Task: estimate the ML-r2SCAN+U on a learned potential's paths result for Fe vacancy migration in ferrotantalite (FeTa2O6) (ion charge: 2, path: the easiest).
Answer: migration barrier 1.51 eV

Q: What does ML-HSE06 on a learned potential's paths give for S vacancy migration in Ba2(SO4)2·H2O (space group P1) (ion charge: 2, path: the easiest)?
A: The migration barrier is 1.51 eV.

Q: What does ML-HSE06 on a learned potential's paths give for O vacancy migration in SiO2 (space group P4_2/mnm) (ion charge: -2, path: the easiest)?
A: The migration barrier is 2.11 eV.

Task: estimate the ML-r2SCAN on a learned potential's paths result for O migration by the vacancy mechanism in TlAlSiO4 (space group P63) (charge: -2, path: the easiest).
Answer: migration barrier 0.80 eV